Calculated results with some random noise added

zinc-blende AlAs, Sc substituting Al and migrating via a Al vacancy with charge -3 by approximate HSE06 → migration barrier (in all three dimensions) 2.09 eV
WSe2, Sn(i) in charge state +2, bulk 2H by approximate r2SCAN (remark: r2SCAN's barrier changed by -0.26 eV from the smaller supercell to the larger, so it may not be converged in the cell's size) → migration barrier (within the (0 0 1) plane) 0.84 eV
Sc2O3 [Ia-3], Fe migration by the interstitial mechanism, bixbyite, charge +1, unpaired electrons: 3 by approximate r2SCAN → energy barrier for diffusion (excluding formation) (in all three dimensions) 1.64 eV
HfSiO4 [I41/amd], B in interstitial configuration with charge +3, zircon-type by approximate HSE06 → migration barrier (along [0 0 1]) 0.37 eV
ZrSiO4 [I41/amd], interstitial Pd diffusion, zircon-type, charge 0 by approximate r2SCAN → diffusion barrier (along [0 0 1]) 0.27 eV
Ge [Fd-3m], vacancy-assisted Sn on Ge sites (with V_Ge) [-1], diamond-cubic, unpaired electrons: 1 by approximate HSE06 (remark: At the lowest form or the saddle a carrier is only weakly bound, and spreads over much of the supercell; The program warned of excitonic_instability at the lowest form or on the highest hop, so an electronic state may not be the lowest) → migration barrier (in all three dimensions) 0.91 eV
Al [Fm-3m], H migration by the interstitial mechanism, fcc by approximate r2SCAN → migration barrier (in all three dimensions) 0.31 eV
Y2O3 [Ia-3], Al migration by the vacancy mechanism, bixbyite, on Y's site, paired with a vacancy of Y, charge -3 by approximate r2SCAN → migration barrier (in all three dimensions) 2.22 eV
Ta [Im-3m], interstitial He atoms, bcc by approximate r2SCAN → long-range migration barrier (in all three dimensions) 0.02 eV
quartz-type GeO2, diffusing P interstitials [-1] by approximate HSE06 (remark: In r2SCAN a form with the displaced host atom further from the guest, or the host further rearranged, lies up to 0.3 eV below the lowest compact form) → hopping barrier for long-range diffusion (in all three dimensions) 2.32 eV
rhombohedral LaAlO3, Ag interstitial [+1] by approximate r2SCAN → migration barrier (in all three dimensions) 1.37 eV
zinc-blende GaSb, 0 state of Zn_int by approximate HSE06 (remark: At the lowest form or the saddle a carrier is only weakly bound, and spreads over much of the supercell) → migration barrier (in all three dimensions) 2.01 eV